Calculated results with some random noise added

When the complex formed by a sulfur dopant on a carbon site and a sulfur dopant on a carbon site in 4H-CSi is calculated with approximate HSE06 hybrid DFT, the binding energy (positive if they attract) (S_C(+1) + S_C(+1) → S_C–S_C(+2)) is -0.07 eV.

When the complex formed by a hafnium dopant on a zirconium site and a silicon dopant on a zirconium site in monoclinic O$_{2}$Zr in P2$_{1}$/c is calculated with approximate HSE06 hybrid DFT, the binding energy (positive if they attract) (between neutral defects) is 0.28 eV.

We ran approximate HSE06 hybrid DFT on the complex formed by an indium dopant on a gallium site and a nitrogen dopant on an oxygen site in β-Ga$_{2}$O$_{3}$ in C2/m (remark: In_Ga–N_O(+4) can rearrange into a lower defect; In_Ga–N_O(+4) has rearranged away from the named sites; In_Ga–N_O(+4) may not be converged; the host may rearrange around In_Ga–N_O(+4)) and found that its binding energy (positive if they attract) (In_Ga(0) + N_O(+4) → In_Ga–N_O(+4)) is -1.42 eV.

When the complex formed by a tellurium dopant on an antimony site and a gallium vacancy in cubic GaSb is calculated with approximate HSE06 hybrid DFT, the binding energy (positive if they attract) (Te_Sb(+1) + v_Ga(-2) → Te_Sb–v_Ga(-1)) is 0.84 eV.

We ran approximate HSE06 hybrid DFT on Ca on Ga's site next to Mg on Ga's site in wurtzite GaN in P63mc and found that its binding energy (positive if they attract) (Ca_Ga(-1) + Mg_Ga(-1) → Ca_Ga–Mg_Ga(-2)) is -0.58 eV.

We ran approximate HSE06 hybrid DFT on P on Si's site next to a vacancy of Si in zinc-blende SiGe in F-43m (an ordered alloy) (remark: P_Si–v_Si(-3) can rearrange into a lower defect; P_Si–v_Si can rearrange into a lower defect; P_Si(+1) can rearrange into a lower defect) and found that its binding energy (positive if they attract) (P_Si(+1) + v_Si(-3) + e⁻ → P_Si–v_Si(-3)) is 1.15 eV.

When the complex formed by a substitutional tellurium impurity and a substitutional tellurium impurity in diamond cubic Si is calculated with approximate HSE06 hybrid DFT, the binding energy (positive if they attract) (Fermi level at mid-gap) is 0.82 eV.

When the complex formed by a carbon dopant on a nitrogen site and antisite oxygen on the nitrogen sublattice in sinoite (N$_{2}$OSi$_{2}$) is calculated with approximate HSE06 hybrid DFT (remark: C_N–O_N(0) has rearranged away from the named sites), the binding energy (positive if they attract) (between neutral defects) is 2.87 eV.

We ran approximate HSE06 hybrid DFT on Ga on Sn's site next to Ta on Sn's site in rutile SnO2 in P42/mnm and found that its binding energy (positive if they attract) (Ga_Sn(-1) + Ta_Sn(+1) → Ga_Sn–Ta_Sn(0)) is 0.37 eV.

We ran approximate HSE06 hybrid DFT on the complex formed by a hydrogen interstitial and a hydrogen interstitial in sphalerite SeZn and found that its binding energy (positive if they attract) (H_i(-1) + H_i(+1) → H_i–H_i(0)) is 2.49 eV.

We ran approximate HSE06 hybrid DFT on the complex formed by a carbon dopant on an arsenic site and a silicon dopant on a gallium site in CuAu-type As$_{2}$GaIn (an ordered alloy) (remark: C_As–Si_Ga(0) can rearrange into a lower defect) and found that its binding energy (positive if they attract) (C_As(-1) + Si_Ga(+1) → C_As–Si_Ga(0)) is 0.23 eV.

We ran approximate HSE06 hybrid DFT on the complex formed by a gallium dopant on a hafnium site and an oxygen vacancy in HfO$_{4}$Zr in Pc (an ordered alloy) (remark: some electrons of Ga_Hf(-3) may be the host's own; the host may rearrange around Ga_Hf(-3)) and found that its binding energy (positive if they attract) (Fermi level at the conduction band's bottom) is 0.64 eV.

When the complex formed by a chlorine dopant on a selenium site and a tungsten vacancy in 2H-Se$_{2}$W is calculated with approximate HSE06 hybrid DFT, the binding energy (positive if they attract) (Fermi level at the valence band's top) is 1.25 eV.

When the complex formed by a barium dopant on a hafnium site and a titanium dopant on a hafnium site in monoclinic HfO$_{2}$ in P2$_{1}$/c is calculated with approximate HSE06 hybrid DFT, the binding energy (positive if they attract) (Ba_Hf(-2) + Ti_Hf(-1) → Ba_Hf–Ti_Hf(-3)) is -0.23 eV.

When the complex formed by a nitrogen dopant on an oxygen site and antisite zinc on the gallium sublattice in GaInO$_{4}$Zn in P2/m (an ordered alloy) is calculated with approximate HSE06 hybrid DFT (remark: the host may rearrange around N_O–Zn_Ga(+4); N_O–Zn_Ga(+4) may not be converged; N_O(+4) may not be converged), the binding energy (positive if they attract) (N_O(+4) + Zn_Ga(0) → N_O–Zn_Ga(+4)) is 1.86 eV.

We ran approximate HSE06 hybrid DFT on Al on La's site next to Sr on La's site in hexagonal La2O3 in P-3m1 and found that its binding energy (positive if they attract) (Al_La(+1) + Sr_La(-1) → Al_La–Sr_La(0)) is 0.46 eV.

We ran approximate HSE06 hybrid DFT on the complex formed by an arsenic dopant on a germanium site and a hydrogen interstitial in tetragonal GeO$_{2}$ and found that its binding energy (positive if they attract) (As_Ge(-1) + H_i(+1) → As_Ge–H_i(0)) is 1.07 eV.

We ran approximate HSE06 hybrid DFT on the complex formed by an aluminum dopant on a titanium site and a scandium dopant on a titanium site in tetragonal O$_{3}$SrTi in I4/mcm (remark: sensitive to the host's soft mode; the perfect host can distort, which the reference lacks; the host may rearrange around Al_Ti–Sc_Ti(0)) and found that its binding energy (positive if they attract) (Fermi level at the host's own trapped hole's level) is 0.72 eV.

When the complex formed by a substitutional silicon impurity and a substitutional silicon impurity in C in Fd-3m is calculated with approximate HSE06 hybrid DFT, the binding energy (positive if they attract) (Si_C(0) + Si_C(0) → Si_C–Si_C(0)) is -3.25 eV.

When the complex formed by a beryllium dopant on an aluminum site and a germanium dopant on an aluminum site in wurtzite AlN in P6$_{3}$mc is calculated with approximate HSE06 hybrid DFT, the binding energy (positive if they attract) (between neutral defects) is 5.06 eV.

We ran approximate HSE06 hybrid DFT on N on O's site next to a vacancy of Al in θ-Al2O3 in C2/m (remark: N_O–v_Al can rearrange into a lower defect) and found that its binding energy (positive if they attract) (N_O(+1) + v_Al(-1) → N_O–v_Al(0)) is 3.03 eV.

We ran approximate HSE06 hybrid DFT on a vacancy of O next to a vacancy of Ti in anatase TiO2 in I41/amd (remark: the host may rearrange around v_Ti(0)) and found that its binding energy (positive if they attract) (Fermi level at mid-gap) is 1.13 eV.

We ran approximate HSE06 hybrid DFT on the complex formed by a nitrogen dopant on a phosphorus site and a zinc dopant on an indium site in zincblende InP and found that its binding energy (positive if they attract) (between neutral defects) is -0.44 eV.

We ran approximate HSE06 hybrid DFT on the complex formed by a carbon dopant on a boron site and a boron vacancy in h-BN (remark: v_B can rearrange into a lower defect) and found that its binding energy (positive if they attract) (C_B(0) + v_B(-1) → C_B–v_B(-1)) is 2.54 eV.